compound; symmetry; method; elastic constant (C13) [GPa]
KYbSiTe₄; P2₁; ML-r2SCAN; 11
CaHf₂TeO₈; C222; ML-r2SCAN; 114
HgCdTe₂; Pbcm; ML-r2SCAN+rVV10 and r2SCAN; 16
CoNiB₂; P2₁/m; ML-r2SCAN; 191
Rh₂W₂O₃; C2/m; ML-r2SCAN; 158
GaFeGe₃Pd₃; Pm; ML-r2SCAN; 93
Mg₂CuO₂Br; R-3m; ML-r2SCAN; 45
MgGa₄Hf₅; P4/mmm; ML-r2SCAN; 84
Y₆IrIn₂; Amm2; ML-r2SCAN; 44
MgB₃Co₈; R3m; ML-r2SCAN; 132
Ra₁₀Bi₆IrO₈; P3m1; ML-r2SCAN+rVV10; 24
Ca₂HfSe₄; Pbam; ML-r2SCAN; 34
Sr11GaSnIr2Pd; P4/nmm; ML-r2SCAN; 20
SrRh₂(SeO₃)₄; P2/m; ML-r2SCAN; 41
K₃Y₉V₈O₄; P1; ML-r2SCAN; 25
Ti5S2; C2/c; ML-r2SCAN; 103
DyMg₂CSb; P4/mmm; ML-r2SCAN; 35
AlIn₂Au₃Se₄O₂; Cc; ML-r2SCAN; 28
YFe6Ga2; P4/mmm; ML-r2SCAN; 105
Sc4NiAg3; P4/mmm; ML-r2SCAN; 81
La3GdO; P4/nmm; ML-r2SCAN; 35
MnV₆C₃S₆; C2; ML-r2SCAN; 53
Ba2GeSi; Amm2; ML-r2SCAN; 19
Mg₂RhAl₃; P6₃/mmc; ML-r2SCAN; 63
Mn13Al4Sb2Sn2O28; C2/m; ML-r2SCAN+U; 100
Ga₃Bi; Pmma; ML-r2SCAN; 31
Ge₃Te₄Ru₃Se₈; C2/m; ML-r2SCAN+rVV10; 25
RbAg2; P6/mmm; ML-r2SCAN+rVV10; 12
SrNbS₃; P6₃/mmc; ML-r2SCAN; 25
SrNi₂Al₉; I4₁/amd; ML-r2SCAN; 62
HoWC₂; Pnma; ML-r2SCAN; 145
In₅Sn₂Bi₄; P2/m; ML-r2SCAN+rVV10; 34